Approximate values from a learned model for materials that may not exist:

monoclinic TmAgGe (space group No. 9); ML-DFT-r2SCAN; room-temperature resistivity 61 micro-ohm cm
trigonal Fe3CuSi4 (space group No. 165); ML-DFT-r2SCAN; room-temperature resistivity 31.9 micro-ohm cm
orthorhombic BeRe3N6 (space group No. 44); ML-PBEsol with spin–orbit coupling; room-temperature resistivity 79 micro-ohm cm
In9Hg4TeAs (space group Pmma); ML-DFT-r2SCAN; room-temperature resistivity 57 micro-ohm cm
tetragonal Ta2TiBe4Fe3 (space group No. 119); ML-DFT-r2SCAN; room-temperature resistivity 36.1 micro-ohm cm
Ba2ZnAl7 (space group P4mm); ML-DFT-PBEsol; room-temperature resistivity 23.0 micro-ohm cm
low-temperature Co3Sn2; ML-DFT-PBEsol; room-temperature resistivity 54 micro-ohm cm
tetragonal Ba4Ga3Pd8 (space group No. 87); ML-PBEsol with spin–orbit coupling; room-temperature resistivity 56 micro-ohm cm
rhombohedral Mg3C2 (space group No. 167); ML-DFT-r2SCAN; room-temperature resistivity 25.9 micro-ohm cm
hexagonal AgNbSiS4 (space group No. 194); ML-DFT-r2SCAN; room-temperature resistivity 84 micro-ohm cm
triclinic Sm3Nb4FeCu4B4 (space group No. 1); ML-DFT-r2SCAN; room-temperature resistivity 111 micro-ohm cm
hexagonal ScAgPb (space group No. 186); ML-DFT-r2SCAN; room-temperature resistivity 40.7 micro-ohm cm
tetragonal CoAg2 (space group No. 139); ML-DFT-PBEsol; room-temperature resistivity 3.52 micro-ohm cm
In4Ag3S (space group I-42m); ML-PBEsol with spin–orbit coupling; room-temperature resistivity 44.5 micro-ohm cm
orthorhombic ScIrGa (space group No. 62); ML-DFT-r2SCAN; room-temperature resistivity 47 micro-ohm cm
rhombohedral Zr7Mg3C4 (space group No. 166); ML-DFT-r2SCAN; room-temperature resistivity 42.8 micro-ohm cm
tetragonal PbHgO (space group No. 129); ML-PBEsol with spin–orbit coupling; room-temperature resistivity 56 micro-ohm cm
NpZn3P3 (space group P63/mmc); ML-PBEsol with spin–orbit coupling; room-temperature resistivity 71 micro-ohm cm
rhombohedral Ti6N (space group No. 148); ML-DFT-PBEsol; room-temperature resistivity 94 micro-ohm cm
Zr2O (space group P63/mmc); ML-DFT-r2SCAN; room-temperature resistivity 47 micro-ohm cm
tetragonal LaGe2RuPt (space group No. 123); ML-DFT-r2SCAN; room-temperature resistivity 40.8 micro-ohm cm
orthorhombic SrW (space group No. 63); ML-DFT-r2SCAN; room-temperature resistivity 38.7 micro-ohm cm
Gd5Ra4Te (space group I4/m); ML-DFT-r2SCAN; room-temperature resistivity 117 micro-ohm cm
monoclinic Rb2Sb3O6 (space group No. 12); ML-DFT-r2SCAN; room-temperature resistivity 72 micro-ohm cm